README: all listed values are machine-learned estimates of what the stated method would give and should not be cited as calculations or measurements. Some random noise has been added.

The short answer is that the ML-estimated r2SCAN interfacial segregation energy (energy at the preferred interface site, taking the semiconductor interior as zero) for the NbSi2/SiGe(001) interface with the Zn_i defect (remark: an idealized interface) is -2.1 eV.
Using ML-estimated r2SCAN, we find that the segregation energy (energy change on moving the dopant from inside the semiconductor to its most stable interface site) for an interstitial Sc atom in the interfacial region of Be/Ge(111) (remark: an idealized interface) is -1.8 eV.
For Ga occupying one Si site placed at the PtSn4-on-SiGe(110) interface (remark: an idealized interface), the ML-estimated r2SCAN best-site segregation energy is -0.77 eV.
Evaluating the segregation energy (final minus initial energy as the dopant leaves the semiconductor interior for the best interface site) for the VRh3/Ge(001) interface with interstitial Pd (remark: an idealized interface) with ML-estimated r2SCAN gives -2.0 eV.
